# A fitted model's guesses for materials that may not exist (not first-principles results)

With ML-r2SCAN, we obtain for monoclinic Sn4Mg7Ba3 in C2/m, No. 12 an estimated band gap of 0.00 eV. With ML-r2SCAN, we obtain for NbMg on amorphous ZrO2 (remark: a learned potential made the glass) a unrelaxed work of separation of 2.08 J/m². Calculations on Pnnm FeSe2(010) on R-3 MgPdF6(01-12) with ML-r2SCAN+rVV10 (remark: this method failed a lab check) yield a work of separation of 1.08 J/m². With ML-HSE06+SOC, we obtain for the AlAsSb (Sb content 50%)/In0.75Al0.25As0.75P0.25 interface, strained to AlAs0.25P0.75 (001) (remark: this method failed a lab check) an electron barrier from the first layer into the second of 0.00 eV. With ML-r2SCAN with HSE06 band edges, we obtain for a nitrogen vacancy in monoclinic C5H9N5S in P21/c, No. 14 (remark: further charges may be stable) a transition level above valence band (+1/0) of 1.63 eV. Calculations on the AlAsSb (Sb content 68.75%)/In0.625Ga0.375As0.625Sb0.375 interface, strained to In0.25Al0.75As (001) with ML-HSE06+SOC (remark: this method failed a lab check) yield an electron barrier from the first layer into the second of -0.54 eV. With ML-DD-RSH-CAM with spin-orbit coupling, we obtain for hexagonal Li6PS5At in P63/m, No. 176 an estimated band gap of 4.07 eV. With ML-r2SCAN with HSE06's shift, we obtain for amorphous Si0.65Te0.24Ca0.11O1.519N0.247 (remark: a learned potential made the glass; this method failed a lab check) an estimated Tauc gap of 4.01 eV. Calculations on the β-Al0.25In0.25Ga1.5O3/β-(Al0.25Ga0.75)2O3 interface, strained to β-Al0.75Ga1.25O3 (001) with an ML model of a dielectric-dependent hybrid+SOC (remark: this method failed a lab check) yield an electron barrier from the first layer into the second of 0.45 eV. With ML-r2SCAN+rVV10 with HSE06 band edges, we obtain for ruthenium(0001) in contact with YLF(101) an electron barrier of 4.27 eV. With ML-HSE06+SOC, we obtain for the InGaP (In content 68.75%)/InAsP (P content 56.25%) interface, strained to InP (001) (remark: this method failed a lab check) a hole barrier from the first layer into the second of -0.16 eV. With ML-r2SCAN with HSE06 band edges, we obtain for an antimony-on-silicon substitution in tetragonal ordered CdSn0.5Si0.5As2 in I-4, No. 82 (in the growth that favours it most) (remark: further charges may be stable) a formation energy with Fermi level in mid gap of 0.52 eV.